ML estimates for possibly hypothetical materials (not first-principles results):

Within ML-r2SCAN, Sr2Cd3Sb2 [C2/m, #12] is found to have an imaginary dielectric function ε2 (interband only) at 0.75 eV of 11.1.